crystal; functional; remark; electron barrier [eV]
indium phosphide–a-Zr0.8Y0.2O1.9 interface; ML-r2SCAN with hybrid band edges; "a learned potential made the glass; this method failed a lab check"; 2.19
InAlAs2–a-La0.6Zr0.4O1.03N0.44 interface; ML-r2SCAN with hybrid band edges; "a learned potential made the glass; this method failed a lab check"; 1.30
4H-SiC–a-Ga0.6Pr0.4O0.91N0.39 interface; ML-r2SCAN with hybrid band edges; "a learned potential made the glass; this method failed a lab check; 4f levels left out"; -0.45
gallium nitride–a-Nb0.8Mg0.2O1.6N0.4 interface; ML-r2SCAN with hybrid band edges; "a learned potential made the glass; this method failed a lab check"; 0.47